Machine-learning estimates, not calculations

According to estimated r²SCAN+rVV10, Mg(10-11) on a W<sub>2</sub>C(111) substrate has a work of separation (WoS) of 3.04 J m⁻².